The numbers that follow are not calculations or measurements: all are machine-learned estimates of what the specified method would give. Some random noise has been added.

Note that the ML-predicted r2SCAN interfacial work of separation (both surfaces relaxed, impurity retained by the one that binds it more strongly) for the Au(111)-on-Ti-terminated aluminium diboride-type TiB₂(0001) interface carrying 9.0e14 atoms/cm² of F (remark: not checked against measurements) is about 0.60 J/m².
We consider FeB-type ZrSi(111) covered first with a sheet density of 1.3e15 Mn atoms per cm² and then with NiAl(110) (remark: this method has passed no lab check, and failed one on pairs that react), for which the ML-predicted r2SCAN+rVV10 relaxed separation work is 3.6 J/m².
System: an interface between a-La₂O₃ and Ge(001) containing Mo at an interstitial site (remark: an idealized interface; a learned potential made the glass); functional: ML-predicted r2SCAN; segregation energy (dopant energy at the best interface site minus that inside the semiconductor): -1.2 eV.
The ML-predicted HSE06 value of the binding energy (positive if they attract) (between neutral defects) for F_Ge-Li_i in diamond-cubic Ge (Fd-3m) is about 1.9 eV.
ML-predicted r2SCAN+rVV10 predicts the work of separation (relaxed, with the impurity staying on whichever surface gives the lower energy) for rock salt-type TiN(001) coated with Ni(001), with N at 3.7 atoms per nm² at the boundary (remark: this method has passed no lab check, and failed one on pairs that react) to be 1.9 J/m².
The ML-predicted HSE06 prediction for the pair binding energy (positive = bound) for neutral defects of Y(La)–Br(O) in rhombohedral AlLaO3 (R-3c) is 1.84 eV.
